Estimates, from a fitted model

Columns: ML-estimated enthalpy of formation [eV/atom]; ML-estimated melting point [K]
Sm7.07ReBi6.93O24.5 = -2.50, 1600
Ag1 Cl2 Rb1 = -1.44, 710
NdAgF4 = -3.25, 1100
Ge1 I6 K2 = -0.89, 640
Se2 Tl3 = -0.33, 700
Mo0.2Hf0.8Se2 = -1.24, 1600
Ba3 N2 (Ia-3) = -0.66, 1200
Cl6 K2 Nb1 = -1.91, 860
Li16.42Si2.8O1.2 = -0.47, 950
Ba1 H8 Y2 = -0.63, 1200
C1 Ce1 = -0.47, 2100
Cu2 Pb1 Sm1 Ti2 = -0.33, 1400
AsAl2 = -0.28, 1100
Ho2 O11 S4 = -2.19, 810
Co0.11Ru0.89O2 (P42/mnm) = -1.11, 1600
Ba3 Br1 Sc1 Se4 = -2.26, 1700
O11 Sb2 Te3 = -1.32, 1100
Cr1 S2 = -0.76, 1400
Ba1 O4 P2 = -2.62, 1100
Ni1 O4 Rh2 = -1.04, 1700
YbGe = -0.81, 1500
Co0.16Mn1.84S0.91 = -0.55, 1400
Mo1 Ni1 = -0.06, 1800
Sb2Se2.8Te0.2 = -0.23, 840
B2 Se3 (P21/c) = -0.23, 750
Hf6N5 = -1.78, 3100
Ce1 Ir1 = -0.82, 1800
Hf1 Na1 O3 = -3.06, 2000
Ni3 O18 Se6 Tl2 = -0.98, 980
Al4 Lu1 Ta1 = -0.42, 1900
Fe1.091Al1.7172Ga0.1908O4 = -2.79, 2000
Ti6HfSiCu3O19 = -2.83, 1800